Surrogate-model predictions

ML-HSE06 run on wurtzite GaN, 1NN complex of Se substituting for N with the Na-on-Ga substitution finished: Fermi-level-dependent binding energy at mid-gap = 1.25 eV
surrogate HSE06 run on β-Ga2O3 (space group C2/m), Na_Ga-V_Ga pair finished: neutral complex dissociation energy = 2.35 eV
surrogate HSE06 run on diamond (C), Sn on C's site next to interstitial Ni finished: binding energy (positive if they attract) (between neutral defects) = 0.55 eV
ML-predicted HSE06 run on ceria (CeO2) (space group Fm-3m), first-neighbour pair formed by C substituting for O and a single Cl interstitial finished: pair binding energy for a Fermi level at mid-gap = 0.29 eV